Machine-learning estimates, not calculations

estimated DFT-HSE06 run on diamond cubic Si, substitutional phosphorus impurity next to an interstitial cobalt atom (P_{Si}–Co_{i}) (remark: shallow levels aren't counted) finished: (+2/+1) CTL above the VBM = 0.6 eV
estimated DFT-HSE06 run on monoclinic HfO2, aluminum substituting for hafnium next to strontium substituting for hafnium (AlHf–SrHf) (remark: shallow levels aren't counted) finished: (0/−1) CTL above the VBM = 0.8 eV
surrogate DFT-HSE06 run on monoclinic ZrO2 [P21/c], C on O's site next to In on Zr's site (remark: shallow levels aren't counted) finished: (+5/+3) CTL above the VBM = 2.55 eV